Estimates, from a fitted model

For each compound: ML-estimated mean atomic volume [Å³]; ML-estimated melting point [kelvin]; ML-estimated Debye temperature [kelvins]
KC4O3N2H4I: 13.86, 540, 211
Te2P2Se8SO2F12: 20.4, 440, 166
ZnCo2Ag3: 14.85, 1100, 259
EuNiAl4P2: 18.44, 1500, 400
BaSeFNO: 19.08, 900, 207
CaCoSeO: 18.27, 1600, 281
Cs3Mn2I5: 43.8, 840, 108
Pt2MgAlO6: 10.17, 1700, 479
Re2WO6: 11.12, 1800, 458
HoAl3Tl4O12: 11.58, 1500, 399
Mg4YIr3O12: 10.69, 1700, 472
Cr3K3O12Sc (Pca21, orthorhombic): 16.44, 1000, 311
Pr2NiSb: 26.2, 1400, 217
Nd2CuZr2S2O14: 13.47, 1600, 392
Tb5Sn3Cl: 26.3, 1900, 234
Ba2SrZn3O6: 15.68, 1800, 349
GdNiH3MoSe7: 20.4, 880, 194
K3V2Ag3Se8: 27.1, 910, 151
Sr3Ta6V4O26: 13.93, 1800, 380
Ti2N2O (P63/mmc, hexagonal): 10.78, 2000, 669
H4NO4RbSe: 12.84, 550, 233
AgTe3Cl: 29.7, 650, 140
K2SeI6: 39.9, 660, 113
Mn0.33Zn0.67GeN2: 11.97, 1600, 529